Estimated by a model fitted to DFT

At the ML-predicted r2SCAN+rVV10 level, Pm-3m MgAu(110) on P42/mnm IrO2(101) shows a work of separation W_sep of 2.6 J/m^2.
At the ML-predicted r2SCAN+rVV10 level, P213 CoSi(110) on Fm-3m Ag(110) shows a work of separation W_sep of 2.1 J/m^2.
At the ML-predicted r2SCAN+rVV10 level, I4₁md TaP(101) on a P4/mbm Mo₃B₂(201) substrate shows a work of separation W_sep of 3.98 J/m^2.
At the ML-predicted r2SCAN+rVV10 level, I4/mmm TiAl₃(112) on a Pmmn RuB₂(110) substrate shows a work of separation W_sep of 3.69 J/m^2.
According to ML-predicted r2SCAN+rVV10, Fd-3m TiW(111) [bcc (111)] on Pm-3m CoGa(110) has a work of separation W_sep of 3.78 J/m^2.
According to ML-predicted r2SCAN+rVV10, Pm3̄m SrMnO₃(110) on a F4̄3m YNiSb(110) substrate has a work of separation W_sep of 2.24 J/m^2.
At the ML-predicted r2SCAN+rVV10 level, Pm-3m NbRh3(100) on I4/mmm WSi2(001) shows a work of separation W_sep of 5.15 J/m^2.
At the ML-predicted r2SCAN+rVV10 level, Pm3̄m HoHg(100) on a Pnma Ir₂Si(100) substrate shows a work of separation W_sep of 4.47 J/m^2.
At the ML-predicted r2SCAN+rVV10 level, Pm3̄m LaZn(100) on an I4/mcm BaTe₂(101) substrate (remark: this method failed a lab check: work of separation) shows a work of separation W_sep of 2.45 J/m^2.
At the ML-predicted r2SCAN+rVV10 level, Im-3m Cr(100) on F-43m GaSb(110) (remark: this method failed a lab check: work of separation) shows a work of separation W_sep of 1.91 J/m^2.
At the ML-predicted r2SCAN+rVV10 level, Fd3̄m Si(110) on a P4/nmm WO₃(001) substrate shows a work of separation W_sep of 1.55 J/m^2.
At the ML-predicted r2SCAN+rVV10 level, Fm3̄m RbI(110) on a Fm3̄m ZrO₂(110) substrate shows a work of separation W_sep of 0.5 J/m^2.
At the ML-predicted r2SCAN+rVV10 level, Pnma BeAl2O4(101) on Cmc21 Ge2ON2(110) shows a work of separation W_sep of 2.39 J/m^2.
At the ML-predicted r2SCAN+rVV10 level, Im-3m Ta(110) on R-3c Zr3O(10-11) shows a work of separation W_sep of 3.47 J/m^2.
At the ML-predicted r2SCAN+rVV10 level, I4/mcm Ta₂Si(101) on a R3̄m SrCN₂(112̄0) substrate (remark: this method failed a lab check: work of separation) shows a work of separation W_sep of 1.19 J/m^2.
At the ML-predicted r2SCAN+rVV10 level, P6₃/mmc Tb(101̄0) on a R3̄c Zr₃O(101̄1) substrate shows a work of separation W_sep of 3.06 J/m^2.
According to ML-predicted r2SCAN+rVV10, CuZn(110)/BaO-terminated cubic perovskite-type BaSnO₃(001) (remark: this method failed a lab check: a work of adhesion's change between two substrates) has a work of separation W_sep of 0.83 J/m^2.
At the ML-predicted r2SCAN+rVV10 level, P6₃/mmc Pt₂B(0001) on a Fm3̄m Na₂O(110) substrate (remark: this method failed a lab check: work of separation) shows a work of separation W_sep of 1.45 J/m^2.
At the ML-predicted r2SCAN+rVV10 level, Ce(001)/MnP-type NiGe(210) (remark: this method has passed no lab check, and failed one on pairs that react) shows a work of separation W_sep of 3.04 J/m^2.
At the ML-predicted r2SCAN+rVV10 level, P6₃/mmc RhTe(101̄1) on a Cmc2₁ MoP₂(111) substrate shows a work of separation W_sep of 2.18 J/m^2.
According to ML-predicted r2SCAN+rVV10, Pnnm Zr₂Se(110) on an I4/mmm SrO₂(001) substrate (remark: this method failed a lab check: work of separation) has a work of separation W_sep of 5.79 J/m^2.
According to ML-predicted r2SCAN+rVV10, I4̄2d CuInSe₂(101) on a R3̄m MgCN₂(011̄2) substrate has a work of separation W_sep of 0.43 J/m^2.
At the ML-predicted r2SCAN+rVV10 level, P4/mbm YB₄(100) on a Fm3̄m Cu(111) substrate shows a work of separation W_sep of 2.49 J/m^2.
At the ML-predicted r2SCAN+rVV10 level, Im3̄m Ta(111) on a Pmn2₁ WTe₂(001) substrate shows a work of separation W_sep of 1.68 J/m^2.
At the ML-predicted r2SCAN+rVV10 level, Fm3̄m TiC(100) on a R3̄m HgIn(101̄4) substrate shows a work of separation W_sep of 1.29 J/m^2.
According to ML-predicted r2SCAN+rVV10, Sr(001) on Pd-ended PdCoO2(0001) (delafossite structure) (remark: this method has passed no lab check, and failed one on pairs that react) has a work of separation W_sep of 2.71 J/m^2.
According to ML-predicted r2SCAN+rVV10, Fm3̄m CdF₂(111) on a P2₁3 RuSi(100) substrate has a work of separation W_sep of 1.12 J/m^2.
At the ML-predicted r2SCAN+rVV10 level, Cmcm ZrTe₅(010) on a P3̄m1 PtTe₂(0001) substrate shows a work of separation W_sep of 0.27 J/m^2.
At the ML-predicted r2SCAN+rVV10 level, Pmmn Cu₃Ge(100) on an I4̄2d CuInSe₂(101) substrate (remark: this method failed a lab check: work of separation) shows a work of separation W_sep of 1.14 J/m^2.
According to ML-predicted r2SCAN+rVV10, Cmcm YGe(010) on Pnma MoGe2(001) has a work of separation W_sep of 2.78 J/m^2.
At the ML-predicted r2SCAN+rVV10 level, Fm3̄m ThN(100) on a Pnma Sr₃SiO(010) substrate (remark: this method failed a lab check: work of separation) shows a work of separation W_sep of 1.22 J/m^2.
At the ML-predicted r2SCAN+rVV10 level, I4₁/amd Mo₂N(100) on a Pnnm PtGe₂(010) substrate shows a work of separation W_sep of 2.59 J/m^2.